- In₀.₁₈₇₅Ga₀.₈₁₂₅As₀.₅₆₂₅P₀.₄₃₇₅/In₀.₂₅Ga₀.₇₅Sb₀.₉₃₇₅P₀.₀₆₂₅ heterojunction, (001) orientation, at the in-plane lattice constant of GaAs: ML-HSE06 + SOC (remark: this method failed a lab check) electron barrier from In₀.₁₈₇₅Ga₀.₈₁₂₅As₀.₅₆₂₅P₀.₄₃₇₅ into In₀.₂₅Ga₀.₇₅Sb₀.₉₃₇₅P₀.₀₆₂₅ -0.02 eV
- AlP0.25Sb0.75/In0.1875Ga0.8125P on AlAs(110): ML-HSE06 + SOC (remark: this method failed a lab check) hole barrier from AlP₀.₂₅Sb₀.₇₅ into In₀.₁₈₇₅Ga₀.₈₁₂₅P 0.83 eV
- IrTeO2 in R-3m: ML-r²SCAN E_f -0.55 eV atom⁻¹
- Ga₂O₃ (110) surface in Pna2₁, from the bulk band edges: ML-r²SCAN VBM depth below vacuum 7.92 eV